Output of a DFT surrogate (not simulated directly).

IrSbY2 (space group No. 123) by ML-DFT-r2SCAN → cohesive energy 5.42 eV/atom
CoCu3Ge2 (space group No. 2) by ML-DFT-r2SCAN → cohesive energy 3.95 eV/atom
Cu4O3I (space group P6322) by ML-DFT-r2SCAN → cohesive energy 3.70 eV/atom
ScS2 (space group P-1) by ML-DFT-r2SCAN → cohesive energy 5.05 eV/atom
Li4N6Si2Sr3 (space group No. 8) by ML-DFT-r2SCAN → cohesive energy 4.34 eV/atom
Ni12Si5 (space group No. 87) by ML-DFT-r2SCAN → cohesive energy 5.09 eV/atom
Ca2BrCl3 (space group R-3m) by ML-r²SCAN+rVV10 → cohesive energy 4.31 eV/atom
InP3Rh4Ta4 (space group No. 215) by ML-DFT-r2SCAN → cohesive energy 6.25 eV/atom
GaLa6S2Se3 (space group No. 12) by ML-DFT-r2SCAN → cohesive energy 5.43 eV/atom
B2Ge2Te5 (space group No. 149) by ML-r²SCAN+rVV10 → cohesive energy 3.63 eV/atom
Ag2Ca2PSb (space group No. 26) by ML-r²SCAN+rVV10 → cohesive energy 3.62 eV/atom
CClS (space group No. 160) by ML-r²SCAN+rVV10 → cohesive energy 3.96 eV/atom
Ir15Pt12Rh2Se (space group No. 87) by ML-DFT-r2SCAN → cohesive energy 6.27 eV/atom
Au3Pd5Sr (space group No. 63) by ML-DFT-r2SCAN → cohesive energy 3.92 eV/atom
S3ThY (space group No. 161) by ML-DFT-r2SCAN → cohesive energy 6.05 eV/atom
ordered CaIn0.2Ga0.8 (space group No. 123) by ML-DFT-r2SCAN → cohesive energy 2.91 eV/atom
Sb2SnZn (space group No. 115) by ML-r²SCAN+rVV10 → cohesive energy 2.74 eV/atom
CuFe2Hf3 (space group No. 123) by ML-DFT-r2SCAN → cohesive energy 5.51 eV/atom
CuNi3S3Se4 (space group No. 9) by ML-DFT-r2SCAN → cohesive energy 3.63 eV/atom
C2GdGeSc2 (space group No. 166) by ML-DFT-r2SCAN → cohesive energy 5.87 eV/atom
AuHf2NV (space group No. 123) by ML-DFT-r2SCAN → cohesive energy 6.19 eV/atom
Ti2TaIr3 (space group Pmma) by ML-DFT-r2SCAN → cohesive energy 7.24 eV/atom
NdO3Y (space group No. 62) by ML-r²SCAN+rVV10 → cohesive energy 7.25 eV/atom
CoH2LiY (space group No. 53) by ML-DFT-r2SCAN → cohesive energy 3.37 eV/atom
Al3CaLa2O9 (space group No. 164) by ML-DFT-r2SCAN → cohesive energy 6.48 eV/atom
Cr20CsPd9S44 (space group No. 12) by ML-DFT-r2SCAN → cohesive energy 4.06 eV/atom
BrF3Sn2 (space group No. 20) by ML-DFT-r2SCAN → cohesive energy 3.73 eV/atom
ScZrMg2 (space group Pnma) by ML-DFT-r2SCAN → cohesive energy 3.28 eV/atom
Cu3Ga2Ir4Pd4 (space group No. 123) by ML-r²SCAN+rVV10 → cohesive energy 5.23 eV/atom
Ge2PdPt3 (space group No. 26) by ML-DFT-r2SCAN → cohesive energy 5.24 eV/atom
Ga9Y2Zn (space group No. 123) by ML-DFT-r2SCAN → cohesive energy 3.23 eV/atom
Al4PdPtRh4Sr (space group No. 4) by ML-DFT-r2SCAN → cohesive energy 5.21 eV/atom